Surrogate-model predictions

## Y₂Ca₉O₁₂ (C2/m, monoclinic)
ML-r2SCANh results
static dielectric constant: 14.4

## CuSrSe₂O₈ (P2₁, monoclinic)
ML-r2SCAN and HSE06 results
static dielectric constant: 8.0

## Ba2Al2Te5 (Pc)
ML-r2SCAN meta-GGA results
static dielectric constant: 13.5

## Cs₃Ge₈Bi (Imm2, orthorhombic)
ML-r2SCAN and r2SCAN+rVV10 results
static dielectric constant: 11.2

## GaInV₂Ra₂BaO₁₁ (P2/m, monoclinic)
ML-r2SCAN meta-GGA results
static dielectric constant: 15.9

## Ni₂AlMg₁₅BTe₄Se₁₅ (I4̄, tetragonal)
ML-r2SCAN meta-GGA results
static dielectric constant: 8.4

## ZnFe2O4 (Fd-3m)
ML-r2SCAN+U and HSE06 results
static dielectric constant: 15.8

## Ba₃O₂Se (Cc, monoclinic)
ML-r2SCAN and r2SCAN+rVV10 results
static dielectric constant: 17.6

## Mo₂NbScLiNaO₁₁ (C2/c, monoclinic)
ML-r2SCAN meta-GGA results
static dielectric constant: 14.7

## PbNiGeO5 (P-1)
ML-r2SCAN meta-GGA results
static dielectric constant: 12.3

## Ca7Mn(O2)8 (P1)
ML-r2SCAN meta-GGA results
static dielectric constant: 10.9

## W2MoSe6 (P-6m2)
ML-r2SCAN and r2SCAN+rVV10 results
static dielectric constant: 11.8

## CaBe2WN4 (Pmn21)
ML-r2SCAN meta-GGA results
static dielectric constant: 12.2

## BiSbSe₃ (R3m, rhombohedral)
ML-r2SCAN and r2SCAN+rVV10 results
static dielectric constant: 97

## Ti₃AlKO₈ (Cm, monoclinic)
ML-r2SCANh results
static dielectric constant: 24.7

## GaZnSbTe (R3m, rhombohedral)
ML-HSE06 hybrid DFT results
static dielectric constant: 12.2

## Sr₁₅GeO₁₇ (Pmm2, orthorhombic)
ML-r2SCAN and r2SCAN+rVV10 results
static dielectric constant: 14.7

## AlTa(PO4)2(WO4) (Cc)
ML-r2SCAN meta-GGA results
static dielectric constant: 11.1

## TcBaO₃ (P6₃/mmc, hexagonal)
ML-r2SCAN and r2SCAN+rVV10 results
static dielectric constant: 21.9

## GeW₂S₆ (Pm, monoclinic)
ML-HSEsol results
static dielectric constant: 10.0

## SrNdYGeSe5 (Pnma)
ML-r2SCAN meta-GGA results
static dielectric constant: 22.4

## PaBiO₄ (P2₁/m, monoclinic)
ML-r2SCAN+rVV10 results
static dielectric constant: 36.5

## MgSn(PS4)2 (C2/m)
ML-r2SCAN meta-GGA results
static dielectric constant: 9.3

## GaInSrF₈ (C2/m, monoclinic)
ML-r2SCAN meta-GGA results
static dielectric constant: 7.5